Neural-network predictions for materials that may not exist

* Sr3RhGa in #59: ML-r²SCAN permittivity at 633 nm (ε2) 12
* LaIr2As in I41/amd: ML-r²SCAN mean interband ε2 from 800 to 2500 nm 26
* Li3Mg8Ag3Cl2 in #216: ML-r²SCAN colour CIELAB (L*) 85
* CdSO4 in #63: ML-r²SCAN electron mass (along c) 0.4 m_e